# A fitted model's guesses for real and hypothetical materials (not calculations)

ML-DFT (r2SCAN) run on rhombohedral TlGaO2 [R32] finished: clamped-ion permittivity ε_∞ computed with the r2SCAN functional = 4.98
ML-PBEsol+U, on the structure from r2SCAN+rVV10 run on trigonal Sr(SH)2 [P-3m1] finished: high-frequency dielectric constant ε_∞ = 3.37